Learned estimates of DFT results for known or invented materials (not simulated directly):

ML-GGA-PBEsol run on Tc2WSi (space group P42/n) finished: shear modulus G = 97 GPa
ML-r²SCAN run on HfTi3C4 (space group R-3m), neutral C vacancy, C-rich finished: formation enthalpy = 0.63 eV
ML-r²SCAN+rVV10 run on amorphous Si89Y11 oxide (remark: a learned potential made the glass) finished: Young modulus = 68 GPa
ML-r²SCAN run on CdAg2GeTe3S (space group P-1), temperature: 300 finished: average LTC at 300 K excluding isotope scattering, from r2SCAN Boltzmann transport calculations = 0.53 W/mK
ML-r²SCAN+rVV10 run on F-43m TiNiSn(100) on P42/ncm AuI(001), fit 2 (remark: this method failed a lab check) finished: work of separation = 0.93 J/m²
ML-r²SCAN+U run on Ni3Y4PbO14 (space group Amm2) finished: shear modulus G = 94 GPa
ML-r²SCAN+rVV10 run on cubic Nb3Ge (110)/tetragonal Co2B (101) (remark: this method failed a lab check) finished: work of separation = 5.41 J/m²
ML-r²SCAN run on CuNb2Se4 (space group Cmcm) finished: shear modulus G = 37.8 GPa